| Crystal | Space group | Case | Functional | Remark | Result |
|---|---|---|---|---|---|
| tetragonal Cu2ZnGeS4 (001)/zircon-type HfSiO4 (101) interface | - | - | ML-r²SCAN+rVV10 | this method failed a lab check | ideal work of separation 0.98 J m⁻² |
| Fm-3m LiCl(100) on Cmc21 Si2N2O(100), fit 2 | - | - | ML-r²SCAN+rVV10 | this method failed a lab check | ideal work of separation 1.23 J m⁻² |
| orthorhombic CaAg2ZrF8 | I222 | - | ML-r2SCAN meta-GGA | - | m_e* 0.68 m_e |
| monoclinic InSbO4 | P2/c | O-site vacancy | ML-DD-RSH-CAM | further charges may be stable | (0/-) acceptor level above the valence band 4.40 eV |
| tetragonal CsAuCl3 (112)/orthorhombic NdRhO3 (100) interface | - | - | ML-r²SCAN+rVV10 | this method failed a lab check | ideal work of separation 1.17 J m⁻² |
| Ca3Al3N5 | P-1 | - | ML-r2SCAN meta-GGA | - | low-frequency dielectric constant 15.3 |
| CoYFeAl amorphous alloy (atomic ratio Co:Y:Fe:Al = 54:25:13:8) | - | - | ML-r2SCAN meta-GGA | a learned potential made the glass | mass density (ρ) 6.49 g/cm3 |
| hexagonal Hf | P6_3/mmc | Ga as a dilute alloying solute | ML-r2SCAN meta-GGA | - | E_sol relative to the pure solute element -0.61 eV |
| tetragonal Hf5Se4 | I4/m | (110) facet | an ML model of the study of adsorption in HSE06+D4 (starting from r²SCAN's structures) | - | HSE06+D4 adsorption energy of hydrogen -0.45 eV |
| triclinic Be9Cd3Hg3Sb2Se18 | P-1 | - | ML-HSE06 hybrid DFT | - | predicted bandgap 1.93 eV |
| monoclinic La8P4Se3 | C2/m | - | ML-r2SCAN meta-GGA | - | bulk modulus B_0 65 GPa |
| cubic YSe (100)/perovskite SrBiO3 (10-1) contact | - | - | ML-r²SCAN+rVV10 with HSE06 band edges | this method failed a lab check | Schottky barrier Φ_n -0.12 eV |
| ZrSi2 | I4/mcm | (101) surface | ML-r²SCAN+rVV10 | - | γ_surf 1.68 J m⁻² |
| rhombohedral Gd2Te2Se | R-3m | - | ML-r2SCAN meta-GGA | - | m_e* 0.62 m_e |
| Nb-doped hcp-Co at 600 K | - | - | ML-r2SCAN meta-GGA | - | grain boundary segregation free energy -0.49 eV |
| rhombohedral MgBi2O4 | R-3m | (0001) facet | ML-r²SCAN+rVV10 | - | γ_surf 0.17 J m⁻² |
| Ga2AsSb (110)/Mg2Cu interface | - | - | ML-r2SCAN meta-GGA | - | interfacial energy γ 0.27 J m⁻² |
| Ba3Ge4O | P21/c | - | ML-r²SCAN+rVV10 | - | bulk modulus B_0 35.6 GPa |
| monoclinic CaRhTe4 | C2/m | - | ML-r²SCAN+rVV10 | - | plasma energy 3.35 eV |
| tetragonal Zr4PtSi | P4/mcc | - | ML-r2SCAN meta-GGA | - | predicted bandgap 0.00 eV |
| Li5NbO4 | C2/c | interstitial Nb, in the growth that favours it most | ML-r²SCAN with HSE06 band edges | further charges may be stable | midgap formation energy 5.17 eV |
| orthorhombic MgMnCrSF11 | Imma | - | ML-r²SCAN+U | - | m_e* 11.5 m_e |
| CuGa2Se4 bilayer | - | - | ML-r²SCAN+rVV10 | this method failed a lab check | W_sep 0.309 J m⁻² |
| VGa3 | I4/mmm | Ga and V on each other's sites, charge: 0 | ML-r2SCAN meta-GGA | - | antisite pair formation energy (nearby sites) 3.10 eV |
| MgSc4In8Ag10Os4 | Pbam | - | ML-r²SCAN+rVV10 | - | elastic shear modulus 45.1 GPa |
| Sc7Ti2Sn3N6 | Cmmm | - | ML-r2SCAN meta-GGA | - | electrical resistivity at 300 K 33.2 micro-ohm cm |
| Dion–Jacobson RbPrNb2O7 | Imma | - | ML-HSE06 hybrid DFT | - | optical permittivity ε_opt 4.00 |
| cubic Zr3NbO | Pm-3m | (111) facet | ML-r²SCAN+rVV10 | - | vacuum work function 4.27 eV |
| ScZn2Te | Fm-3m | - | ML-r2SCAN meta-GGA | - | elastic shear modulus 16.3 GPa |
| Ta (110) deposited on CdF2 (110) | - | - | ML-r²SCAN+rVV10 | this method failed a lab check | ideal work of separation 2.37 J m⁻² |
| monoclinic Ra2TiO4 | P2_1/c | O-site vacancy | ML-r²SCAN with HSE06 band edges | further charges may be stable | (+/0) donor level above the valence band 3.87 eV |
| Tl in Ni at 600 K | - | - | ML-r2SCAN meta-GGA | - | grain boundary segregation free energy -0.98 eV |